{"compound": "InAs0.9375Sb0.0625/In0.5625Ga0.4375P on Al0.25Ga0.75Sb(001)", "method": "ML-HSE06 + spin-orbit coupling", "remark": "this method failed a lab check", "conduction band discontinuity ΔEc (positive if higher in In0.5625Ga0.4375P) [eV]": 0.48}
{"compound": "Al0.8125Ga0.1875As/In0.125Ga0.875As0.1875P0.8125 on GaAs(001)", "method": "ML-HSE06 + spin-orbit coupling", "remark": "this method failed a lab check", "conduction band discontinuity ΔEc (positive if higher in In0.125Ga0.875As0.1875P0.8125) [eV]": 0.02}
{"compound": "Ge/Al0.125Ga0.875As0.875Sb0.125 heterostructure (substrate: Si(110))", "method": "ML-HSE06 + spin-orbit coupling", "remark": "this method failed a lab check", "conduction band discontinuity ΔEc (positive if higher in Al0.125Ga0.875As0.875Sb0.125) [eV]": 0.09}
{"compound": "In0.5Al0.125Ga0.375As/AlAs1−xSbx (x = 0.875) heterostructure (substrate: InP(001))", "method": "ML-HSE06 + spin-orbit coupling", "remark": "this method failed a lab check", "conduction band discontinuity ΔEc (positive if higher in AlAs0.125Sb0.875) [eV]": 0.76}
{"compound": "AlxGa1−xAs (x = 0.625)/InxAl1−xP (x = 0.75) heterostructure (substrate: In0.625Al0.375As(110))", "method": "ML-HSE06 + spin-orbit coupling", "remark": "this method failed a lab check", "conduction band discontinuity ΔEc (positive if higher in In0.75Al0.25P) [eV]": -0.11}
{"compound": "InxGa1−xAs (x = 0.5625)/Al0.3125Ga0.6875As0.8125P0.1875 heterostructure (substrate: InP(001))", "method": "ML-HSE06 + spin-orbit coupling", "remark": "this method failed a lab check", "conduction band discontinuity ΔEc (positive if higher in Al0.3125Ga0.6875As0.8125P0.1875) [eV]": 0.59}
{"compound": "Cd0.5Mg0.5S0.625Te0.375/GaAs1−xSbx (x = 0.75) heterostructure (substrate: InP(001))", "method": "ML-HSE06 + spin-orbit coupling", "remark": "this method failed a lab check", "conduction band discontinuity ΔEc (positive if higher in GaAs0.25Sb0.75) [eV]": 0.05}
{"compound": "Cd0.5Mg0.5Te/In0.4375Al0.375Ga0.1875As on GaSb(001)", "method": "ML-HSE06 + spin-orbit coupling", "remark": "this method failed a lab check", "conduction band discontinuity ΔEc (positive if higher in In0.4375Al0.375Ga0.1875As) [eV]": -0.95}
{"compound": "Ge/ZnxMg1−xSe (x = 0.8125) heterostructure (substrate: GaAs(001))", "method": "ML-HSE06 + spin-orbit coupling", "remark": "this method failed a lab check", "conduction band discontinuity ΔEc (positive if higher in Zn0.8125Mg0.1875Se) [eV]": 0.09}
{"compound": "GaAs0.6875P0.3125/In0.4375Al0.5625As on GaAs(110)", "method": "ML-HSE06 + spin-orbit coupling", "remark": "this method failed a lab check", "conduction band discontinuity ΔEc (positive if higher in In0.4375Al0.5625As) [eV]": -0.03}
{"compound": "In0.6875Al0.3125As/MgS0.5625Te0.4375 on In0.375Al0.625As(001)", "method": "ML-HSE06 + spin-orbit coupling", "remark": "this method failed a lab check", "conduction band discontinuity ΔEc (positive if higher in MgS0.5625Te0.4375) [eV]": 0.92}
{"compound": "In0.3125Al0.375Ga0.3125As/GaAs1−xPx (x = 0.8125) heterostructure (substrate: GaAs(001))", "method": "ML-HSE06 + spin-orbit coupling", "remark": "this method failed a lab check", "conduction band discontinuity ΔEc (positive if higher in GaAs0.1875P0.8125) [eV]": 0.04}
{"compound": "Hg0.6875Zn0.3125S0.0625Te0.9375/CdTe heterostructure (substrate: CdTe(001))", "method": "ML-HSE06 + spin-orbit coupling", "remark": "this method failed a lab check", "conduction band discontinuity ΔEc (positive if higher in CdTe) [eV]": 0.78}
{"compound": "InxAl1−xAs (x = 0.3125)/Al0.3125Ga0.6875As0.625Sb0.375 heterostructure (substrate: InAs(001))", "method": "ML-HSE06 + spin-orbit coupling", "remark": "this method failed a lab check", "conduction band discontinuity ΔEc (positive if higher in Al0.3125Ga0.6875As0.625Sb0.375) [eV]": -0.16}
{"compound": "In0.125Ga0.875As0.6875P0.3125/AlxGa1−xAs (x = 0.3125) heterostructure (substrate: AlAs0.5P0.5(001))", "method": "ML-HSE06 + spin-orbit coupling", "remark": "this method failed a lab check", "conduction band discontinuity ΔEc (positive if higher in Al0.3125Ga0.6875As) [eV]": 0.19}
{"compound": "AlxGa1−xAs (x = 0.5)/Si1−xGex (x = 0.53125) heterostructure (substrate: Si0.25Ge0.75(001))", "method": "ML-HSE06 + spin-orbit coupling", "remark": "this method failed a lab check", "conduction band discontinuity ΔEc (positive if higher in Si0.46875Ge0.53125) [eV]": -0.42}
{"compound": "InxGa1−xN (x = 0.125)/AlxGa1−xN (x = 0.5) heterostructure (substrate: Al0.5Ga0.5N(10−10))", "method": "ML-HSE06 + spin-orbit coupling", "remark": "this method failed a lab check", "conduction band discontinuity ΔEc (positive if higher in Al0.5Ga0.5N) [eV]": 0.88}
{"compound": "AlAs/AlAs heterostructure (substrate: GaSb(001))", "method": "ML-HSE06 + spin-orbit coupling", "remark": "this method failed a lab check", "conduction band discontinuity ΔEc (positive if higher in the second layer) [eV]": 0.01}
{"compound": "GaAs1−xSbx (x = 0.625)/In0.0625Al0.9375As0.625P0.375 heterostructure (substrate: GaAs(110))", "method": "ML-HSE06 + spin-orbit coupling", "remark": "this method failed a lab check", "conduction band discontinuity ΔEc (positive if higher in In0.0625Al0.9375As0.625P0.375) [eV]": 0.02}
{"compound": "AlAs0.5625Sb0.4375/Zn0.1875Cd0.3125Mg0.5Se on GaAs(001)", "method": "ML-HSE06 + spin-orbit coupling", "remark": "this method failed a lab check", "conduction band discontinuity ΔEc (positive if higher in Zn0.1875Cd0.3125Mg0.5Se) [eV]": -0.26}
{"compound": "GaP1−xSbx (x = 0.375)/InxAl1−xP (x = 0.5) heterostructure (substrate: GaP0.875Sb0.125(001))", "method": "ML-HSE06 + spin-orbit coupling", "remark": "this method failed a lab check", "conduction band discontinuity ΔEc (positive if higher in In0.5Al0.5P) [eV]": -0.20}
{"compound": "Hg0.125Zn0.875S0.375Te0.625/GaAs1−xPx (x = 0.4375) heterostructure (substrate: GaAs(110))", "method": "ML-HSE06 + spin-orbit coupling", "remark": "this method failed a lab check", "conduction band discontinuity ΔEc (positive if higher in GaAs0.5625P0.4375) [eV]": -0.02}
{"compound": "Si0.25Ge0.75/GaP on GaP(001)", "method": "ML-HSE06 + spin-orbit coupling", "remark": "this method failed a lab check", "conduction band discontinuity ΔEc (positive if higher in GaP) [eV]": 0.28}
{"compound": "GaAs1−xSbx (x = 0.875)/GaSb heterostructure (substrate: AlAs0.25Sb0.75(001))", "method": "ML-HSE06 + spin-orbit coupling", "remark": "this method failed a lab check", "conduction band discontinuity ΔEc (positive if higher in GaSb) [eV]": 0.18}